To the reader: each result here is what a machine-learned model estimates the named functional would give, not a calculation or measurement. Some random noise has been added.

This section concerns the Cr(110)/rock salt-type KCl(110) boundary decorated with 3.6e14 Ti atoms per square centimetre (remark: not checked against measurements), whose work of separation after relaxation in surrogate r2SCAN is 0.8 J/m2.
Surrogate r2SCAN film-substrate work of separation (including relaxation, with the impurity remaining on the surface where it is more stable) for Sc(0001) deposited over N at an areal density of 6.7 nm^-2 on B-ended aluminium diboride-type HfB2(0001) (remark: not checked against measurements): 3.1 J/m².
For a system consisting of an overlayer of CuPd(110) on fluorite-type PbF2(111) with N at 2.5 atoms per nm² at the buried interface (remark: this method failed a lab check: a work of adhesion's change between two substrates), the surrogate r2SCAN+rVV10 relaxed separation work is 0.7 J/m².
For a system consisting of the Pd(111)-on-β-silicon nitride-type Si3N4(10-10) interface carrying an amount of F equivalent to 0.57 ML (remark: this method failed its lab check), the surrogate r2SCAN+rVV10 relaxed separation work (lower of the values for leaving the impurity on the film or on the substrate) is 0.5 J/m².
For Ir(001) on IrO2(101) (rutile structure) with C at 0.85 monolayer coverage between them (remark: not checked against measurements), the separation energy per unit area (after relaxation, impurity kept on the side that minimizes the energy) at the surrogate r2SCAN level of theory is about 2.4 J/m².
With the surrogate r2SCAN functional, the relaxed adhesion energy (work per area to split the interface, minimized over which surface keeps the impurity) for CoAl(110) bonded to B-ended aluminium diboride-type ScB2(0001) with B at 0.19 monolayer coverage in between (remark: not checked against measurements) works out to about 3.26 J/m2.
For a film of Au(001) on MgO(001) (rock salt structure) with B at a coverage of 0.40 ML at the interface (remark: not checked against measurements), the work of separation (relaxed separated slabs minus the joined interface, per unit area, with the impurity on its preferred side) expected from surrogate r2SCAN is about 0.60 J/m².
Note on the Rh(001)/LaPO4(010) (monazite structure) interface with 3.5 atoms of S per square nanometre (remark: this method failed a lab check: a work of adhesion's change between two substrates): film-substrate work of separation (including relaxation, with the impurity remaining on the surface where it is more stable) with surrogate r2SCAN+rVV10 is 0.70 J/m².
Result for the Os(0001)/tetragonal zirconia-type HfO2(101) interface after the addition of 4.5e14 S atoms per square centimetre (remark: this method failed a lab check: a work of adhesion's change between two substrates), surrogate r2SCAN+rVV10 level, impurity-modified work of separation: 0.6 J/m2.
The entry for the interface between Os(0001) and δ-MoN-type MoN(10-10) containing 3.1 Mg atoms per square nanometre (remark: this method has passed no lab check, and failed one on pairs that react) records the surrogate r2SCAN+rVV10 work of separation (relaxed separated slabs minus the joined interface, per unit area, with the impurity on its preferred side) as 1.4 J/m2.
Surrogate r2SCAN puts the relaxed film-substrate work of separation for a film of Rh(001) on monazite-type LaPO4(010) with 10.4 S atoms per square nanometre at the interface (remark: not checked against measurements) at 0.12 J/m2.
When corundum-type Al2O3(0001) coated with Al(001), with a sheet density of 6.1e14 Zr atoms per cm² at the boundary (remark: not checked against measurements) is treated with surrogate r2SCAN, the relaxed separation energy per unit area is 1.6 J/m².
For the relaxed work of separation (impurity left on the energetically preferred surface) of the Ru(0001)-on-YVO4(100) (zircon structure) interface carrying a sheet density of 3.4e14 S atoms per cm² (remark: this method failed a lab check: a work of adhesion's change between two substrates), surrogate r2SCAN+rVV10 yields 0.5 J/m2.
Estimated relaxed work of separation (impurity left on the energetically preferred surface) for an overlayer of TiN(001) on WB(112) (α-MoB structure) with H at 11.7 atoms per nm² at the buried interface (remark: not checked against measurements) (surrogate r2SCAN): 0.34 J/m².
